Surrogate-model predictions

Calculations on AgMg(110)/Ta-ended tungsten carbide-type TaN(0001) with surrogate r2SCAN+rVV10 (remark: this method has passed no lab check, and failed one on pairs that react) yield a work of separation of 3.53 J/m^2.
Calculations on Pm-3m PrMg(111) on P63/mmc Ti2GaN(0001) with surrogate r2SCAN+rVV10 yield a work of separation of 2.58 J/m^2.
With surrogate r2SCAN+rVV10, we obtain for P-4m2 InGaSb2(001) [zincblende (100)] covered by Fm-3m Cu(100) (remark: this method failed a lab check: work of separation) a work of separation of 1.7 J/m^2.
With surrogate r2SCAN+rVV10, we obtain for P21/m ZrSe3(001) covered by Pm-3m ScPd3(100) (remark: this method failed a lab check: work of separation) a work of separation of 1.88 J/m^2.
Calculations on Pm-3m YPt3(100) on F-43m ScPdSb(100) with surrogate r2SCAN+rVV10 (remark: this method failed a lab check: work of separation) yield a work of separation of 2.98 J/m^2.
With surrogate r2SCAN+rVV10, we obtain for Pmmn Cu3Sn(100) covered by P6222 TaGe2(10-11) a work of separation of 2.18 J/m^2.
Calculations on Cmcm TaB(010) on Fm-3m KH(110) with surrogate r2SCAN+rVV10 (remark: this method failed a lab check: work of separation) yield a work of separation of 1.27 J/m^2.
With surrogate r2SCAN+rVV10, we obtain for Fm-3m Pt(111) on P63/mmc WB2(0001) a work of separation of 5.47 J/m^2.
With surrogate r2SCAN+rVV10, we obtain for Fm-3m NbN(100) on P42/mmc PtS(101) (remark: this method failed a lab check: work of separation) a work of separation of 1.87 J/m^2.
Calculations on Fm-3m CaSe(100) covered by P-6m2 NbN(10-10) with surrogate r2SCAN+rVV10 (remark: this method failed a lab check: work of separation) yield a work of separation of 0.64 J/m^2.
Calculations on I4/m CsAgO(101) covered by Imma BaAg2(011) with surrogate r2SCAN+rVV10 (remark: this method failed a lab check: work of separation) yield a work of separation of 0.73 J/m^2.
With surrogate r2SCAN+rVV10, we obtain for Cmcm CaTi2O4(001) covered by I-42m V3S(110) a work of separation of 2.03 J/m^2.